Machine-learning estimates, not calculations

| Formula | System | Theory | Remark | Result |
|---|---|---|---|---|
| cubic AlAs | complex of a Cl dopant on an As site and vanadium in an interstitial position | surrogate HSE06 hybrid DFT | - | binding energy (Cl_As⁰ + vanadium_i⁰ + e⁻ ⇌ (Cl_As-vanadium_i)⁻, energy released on pairing) 0.92 eV |
| silicon | extra Mn atom between lattice sites in the first coordination shell of an interstitial F atom | ML-predicted HSE06 | shallow levels aren't counted | +2/+1 level relative to the VBM 0.09 eV |